Estimates from a network trained on simulations for materials that may not exist (not simulated directly)

ML-r2SCAN+rVV10 with HSE06 band edges gives Pt(111) on YTaO4(−111) (M′-fergusonite structure) an electron barrier height of 2.65 eV.